Estimated by a model fitted to DFT

Formula; Space group; Case; Method; Result
rhombohedral LaAlO3; -; complex of Sn on the La site and interstitial C; ML-predicted HSE06; binding energy of the +5 complex 0.38 eV
bixbyite In2O3; Ia-3; Fe on In's site next to a vacancy of In; surrogate HSE06; binding energy at E_F = the conduction band's bottom -0.07 eV
alpha-quartz GeO2; P3121; Mn on Ge's site next to W on Ge's site; ML-predicted HSE06; defect-pair binding energy for Mn_Ge(0) + W_Ge(+2) → Mn_Ge–W_Ge(+2) 0.41 eV
alpha-quartz SiO2; P3221; complex of substitutional C on the Si sublattice and a Te_O substitution; estimated HSE06; binding energy when E_F lies at mid-gap 1.73 eV
4H-SiC; -; F_C substitution beside a Cl_C substitution; ML-predicted HSE06; binding energy for Cl_C(-1) + F_C(0) → Cl_C–F_C(-1) 1.81 eV
C; Fd-3m; one Na atom in an interstitial position directly beside In at a site normally held by C; ML-HSE06; complex binding energy, In_C(0) + Na_i(+1) → In_C–Na_i(+1) 0.95 eV
zinc-blende GaAs; F-43m; Cl_i interstitial beside substitutional Si on the Ga sublattice; ML-estimated HSE06; binding energy in the neutral charge state 1.26 eV
sinoite (Si2N2O); -; As on the N sublattice paired with the Hf-on-Si substitution at nearest-neighbour distance; ML-estimated HSE06; stabilization energy of the pair in As_N(+1) + Hf_Si(0) → As_N–Hf_Si(+1) 0.39 eV
beta-Si3N4; -; interstitial H atom directly beside Fe occupying one Si site; surrogate HSE06; binding energy of the complex formed via Fe_Si(-1) + H_i(0) → Fe_Si–H_i(-1) 2.06 eV
zinc-blende GaSb; F-43m; F interstitial beside Ge on the Ga site; surrogate HSE06; binding energy evaluated at the conduction band's bottom 0.31 eV
zinc-blende CdTe; -; Li_Cd substitution paired with sodium substituting for cadmium; surrogate HSE06; neutral-state association energy -0.05 eV
bulk 2H-MoS2; -; Ga at a Mo site next to a P atom occupying a S site; surrogate HSE06; binding energy associated with Ga_Mo(-2) + P_S(-1) → Ga_Mo–P_S(-3) -0.68 eV
hexagonal GaN; -; single Cu interstitial with substitutional Ti on the Ga site as its nearest neighbour; estimated HSE06; binding energy for all-neutral constituents 0.9 eV
bulk hexagonal BN; -; B on N's site next to interstitial Cu; ML-predicted HSE06; pair binding energy at total charge +1 1.57 eV
w-AlN; -; nearest-neighbor pair of Sn on the Al site and an As_N substitution; ML-predicted HSE06; binding energy of the pair in charge state +2 -0.42 eV
hafnon, HfSiO4; -; complex of a La atom occupying a Si site and a Cl interstitial; surrogate HSE06; binding energy (positive if they attract) (La_Si(+1) + Cl_i(+1) → La_Si–Cl_i(+2)) 0.85 eV
α-Al2O3; R-3c; P occupying one O site in the first coordination shell of As on the O sublattice; surrogate HSE06; association energy for As_O(+1) + P_O(+3) → As_O–P_O(+4) 2.05 eV
monoclinic HfO2; -; Y on Hf's site next to interstitial Ni; ML-estimated HSE06; binding energy in the neutral charge state 3.3 eV
ceria (CeO2); -; first-neighbour pair formed by one Sc atom in place of a host Ce atom and substitutional C on the O site; surrogate HSE06; binding energy of the pair in charge state +3 1.77 eV
monoclinic ZrO2; -; Re occupying one Zr site next to the Sr_Zr substitutional defect; ML-HSE06; binding energy, neutral complex from neutral partners 4.95 eV
HfZrO4; Pc; substitutional B on the Zr sublattice paired with an O_i interstitial, an ordered alloy; ML-estimated HSE06; Fermi-level-dependent binding energy at the conduction band's bottom 0.12 eV
monoclinic Ga2O3; -; nearest-neighbor pair of an extra, interstitial Ni atom and Re replacing a Ga atom; ML-predicted HSE06; binding energy of the pair in charge state +2 -0.18 eV
wurtzite ZnO; -; Mg occupying one Zn site with a single Cl atom replacing O as its nearest neighbour; ML-estimated HSE06; pair binding energy at total charge +1 -0.11 eV
hexagonal La2O3; -; Lu on the La sublattice immediately neighbouring a single Sb atom replacing La; ML-predicted HSE06; stabilization energy of the pair in Lu_La(-1) + Sb_La(-2) → Lu_La–Sb_La(-3) 0.1 eV
silicon; -; nearest-neighbor pair of a Co atom at an interstitial site and Bi replacing a Si atom; ML-HSE06; pair binding energy for a Fermi level at mid-gap -0.42 eV
crystalline InGaZnO4, with Ga and Zn ordered in rows; -; Ba_Ga-Zn_Ga complex; ML-HSE06; binding energy in the neutral charge state 0.8 eV
zircon (ZrSiO4); -; 1NN complex of the Al_Si substitutional defect with the Cu_Si substitutional defect; ML-HSE06; neutral binding energy 0.64 eV
zinc-blende SiGe; F-43m; As on Si's site next to In on Ge's site, an ordered alloy; estimated HSE06; stabilization energy of the pair in As_Si(+1) + In_Ge(-1) → As_Si–In_Ge(0) 0.65 eV
cassiterite (SnO2); -; nearest-neighbor pair of a lithium atom at an interstitial site and arsenic on the tin site; ML-predicted HSE06; binding energy (positive if they attract) (Fermi level at the valence band's top) -0.17 eV